Surrogate-model predictions

According to surrogate HSE06, O on C's site next to Sb on C's site in cubic diamond (C) has a binding energy (attraction positive) for O_C(0) + Sb_C(+1) → O_C–Sb_C(+1) of 2.8 eV.
At the ML-predicted HSE06 level, the first-neighbour pair formed by the C-on-Si substitution and the Mn interstitial in silicon shows a binding energy for C_Si(0) + Mn_i(+2) → C_Si–Mn_i(+2) of -0.09 eV.
At the ML-estimated HSE06 level, Br on the Ge sublattice as a nearest neighbour of N occupying one Ge site in Ge-I shows a binding energy (positive if they attract) (between neutral defects) of 1.89 eV.
At the surrogate r2SCAN level, the Mn_Al–V_Al complex in the -4 charge state in Al2O3 (θ-phase) shows a migration enthalpy of 2.49 eV.
According to ML-estimated r2SCAN, the interstitial W atom in the 0 charge state in GaP (zinc-blende) has a migration enthalpy of 1.35 eV.
At the ML-estimated HSE06 level, a single Ca atom replacing Zr directly beside the Hf_Zr substitutional defect in monoclinic ZrO2 (space group P21/c) shows a binding energy of the -2 complex of 0.02 eV.
At the ML-HSE06 level, mobile interstitial Ag in the +1 charge state in Cu2O (cuprite) shows a migration barrier of 0.17 eV.
According to ML-predicted HSE06, the nearest-neighbour configuration of the Fe-on-Ti substitution and Zn occupying one Ti site in anatase TiO2 (space group I41/amd) (remark: shallow levels aren't counted) has a (+1/0) level measured from the valence band maximum of 1.03 eV.
According to ML-HSE06, the nearest-neighbour configuration of the Be_Si substitutional defect and the Fe_Si substitutional defect in Si2N2O (space group Cmc21) has a defect-pair binding energy for Be_Si(-1) + Fe_Si(0) → Be_Si–Fe_Si(-1) of 0.74 eV.
According to ML-HSE06, substitutional Mn on the Ti site and Na at a site normally held by Sr side by side in tetragonal SrTiO3 has a pair binding energy for a Fermi level at mid-gap of -0.12 eV.
According to ML-HSE06, the nearest-neighbour pair of substitutional Lu on the W site and La substituting for W in 2H-WS2 (space group P63/mmc) has an energy released by the reaction La_W(-2) + Lu_W(-1) → La_W–Lu_W(-3) of -0.71 eV.
According to surrogate DFT-HSE06, a defect pair of vanadium at an interstitial site and a silicon substitutional on tin in rutile SnO₂ (space group P4₂/mnm) (remark: shallow levels aren't counted) has a (2+/+) defect level above the top of the valence band of 2.35 eV.
According to ML-HSE06, the Sc_Zr substitutional defect paired with In substituting for Si at nearest-neighbour distance in zircon, ZrSiO4 (remark: shallow levels aren't counted) has a ε(+1/0) − E_V of 0.25 eV.
At the ML-predicted HSE06 level, tantalum replacing a hafnium atom beside a scandium atom occupying a hafnium site in polar orthorhombic HfO2 (space group Pca21) shows an association energy for Sc_Hf(0) + Ta_Hf(+1) → Sc_Hf–Ta_Hf(+1) of 0.1 eV.
At the estimated HSE06 level, a Sb_Si substitution beside B on the C site in 4H-SiC (remark: shallow levels aren't counted) shows a (+1/0) level measured from the valence band maximum of 0.17 eV.
At the surrogate HSE06 level, Sc on Si's site next to Ta on Si's site in β-Si3N4 shows a binding energy when E_F lies at the valence band's top of 0.34 eV.